Machine-learning estimates, not calculations

We ran ML-predicted r²SCAN+rVV10 on Fm-3m Ir(100) on Fm-3m CoO(100) (remark: this method failed a lab check: work of separation) and found that its work of separation W_sep is 1.67 J/m².
When F-43m GaP(110) on F-43m DyNiSb(110) is calculated with ML-predicted r²SCAN+rVV10, the work of separation W_sep is 1.42 J/m².
When I-42d AgAlTe2(110)/P21/c As2Se3(010) is calculated with ML-predicted r²SCAN+rVV10, the work of separation W_sep is 0.32 J/m².
When R-3m PdCoO2(0001)/Pnma BiF3(101) is calculated with ML-predicted r²SCAN+rVV10 (remark: this method failed a lab check: work of separation), the work of separation W_sep is 1.34 J/m².